## ZnBeSiO4 (R3c)
ML-r²SCAN results
average linear thermal expansivity at T = 300 K: 2.0 ppm/K

## Cd4In6O13 (I-43m)
ML-r2SCAN, quasi-harmonic to first order results
mean linear thermal expansion coefficient at 300 K from r2SCAN: 3.3 ppm/K

## ordered Al2.5In2.5Si4 (R3m)
ML-r2SCAN, quasi-harmonic to first order results
mean linear thermal expansion coefficient at 300 K from r2SCAN: 8.2 ppm/K

## Y3Co13B2 (P6/mmm)
ML-r²SCAN results
average linear thermal expansivity at T = 300 K: 11.7 ppm/K

## Ta4Ti6CrCN9 (P4/nmm)
ML-r2SCAN, quasi-harmonic to first order results
mean linear thermal expansion coefficient at 300 K from r2SCAN: 6.8 ppm/K

## Ca3YMn2Zn3Si5 (P1)
ML-r2SCAN, quasi-harmonic to first order results
mean linear thermal expansion coefficient at 300 K from r2SCAN: 13.4 ppm/K

## Ba2Y2Al10GaRu3 (Cmcm)
ML-r2SCAN, quasi-harmonic to first order results
mean linear thermal expansion coefficient at 300 K from r2SCAN: 10.6 ppm/K

## ordered TiSn0.125Si0.875 (P-1)
ML-r2SCAN, quasi-harmonic to first order results
mean linear thermal expansion coefficient at 300 K from r2SCAN: 8.7 ppm/K

## La5YSi4Ni16Ge6 (C2/m)
ML-r²SCAN results
average linear thermal expansivity at T = 300 K: 12.7 ppm/K

## Gd4MgTe4Se3 (Cmc2_1)
ML-r2SCAN+rVV10 results
average linear thermal expansivity at T = 300 K: 11.4 ppm/K

## In2O2(CO3) (P-1)
ML-r²SCAN results
average linear thermal expansivity at T = 300 K: 7.6 ppm/K

## Np2Pa3Tl5B10O30 (P-3m1)
ML-r2SCAN, quasi-harmonic to first order results
mean linear thermal expansion coefficient at 300 K from r2SCAN: 6.8 ppm/K